Rough figures, taken from calculations and perturbed at random.

The predicted highest TS energy among impurity hops for diffusion of tungsten-site aluminum via tungsten vacancies in bcc tungsten, using approximate DFT-r2SCAN, is about 0.67 eV.
According to approximate PBE0, the acceptor ionization energy (−/0) for a vacancy on the oxygen sublattice adjacent to a substitutional carbon impurity at the silicon site (V_O–C_Si) in low quartz (silicon dioxide) (remark: C_Si–v_O(0) may not be converged; C_Si–v_O(0) has rearranged away from the named sites) equals 7.25 eV.
The approximate HSE06 + spin-orbit coupling result for the valence band offset ΔEv (positive if lower in the second layer) of a Cd₀.₈₁₂₅Mg₀.₁₈₇₅S₀.₀₆₂₅Te₀.₉₃₇₅/Cd₀.₅Mg₀.₅Te heterostructure grown on CdTe(001) is 0.20 eV.
Applied to diffusion of interstitial ruthenium in hexagonal boron nitride (charge state +1, unpaired electrons: 1) (remark: If the spin changes on the way, to 3 unpaired electrons, the barrier in r2SCAN could be as low as 1.15 eV; If the spin changes on the way, to 3 unpaired electrons, the barrier in HSE06 could be as low as 1.23 eV), approximate DFT-r2SCAN gives the migration barrier in the (0 0 1) plane as about 1.3 eV.
This section concerns B_Si at the a-Ti₀.₅₀Si₀.₅₀/Si contact (plane 5, site 1, 4 Si neighbours, sample 3), whose segregation energy relative to the bulk in approximate r²SCAN (VASP, relaxed, k points: 6) is about -1.2 eV.
Approximate DFT-r2SCAN | interfacial F_i in Si₀.₇₅Ge₀.₂₅/Si(110) (sheet concentration of 1.19×10¹⁴ atoms/cm²) (remark: the alloy is an ordered stand-in) | segregation energy E_seg from the Si₀.₇₅Ge₀.₂₅ interior | about 0.01 eV
Approximate HSE06 + spin-orbit coupling segregation energy relative to the bulk for the Se dopant occupying Si site 2 in layer 3 of an amorphous Ti₀.₅₀(Si,Ge)0.50 contact to Si₀.₅Ge₀.₅ (1 Ge and 3 Si nearest neighbors, sample 13): -1.87 eV.
The predicted barrier to long-range migration in three dimensions for diffusion of interstitial chlorine in zinc-blende ZnSe (charge state -1), using approximate DFT-HSE06, is about 1.20 eV.
In the approximate DFT-HSE06 description of O on C's site next to a vacancy of C in 4H-SiC (P63mc), the E_bind for neutral defects (positive if bound) is 2.5 eV.
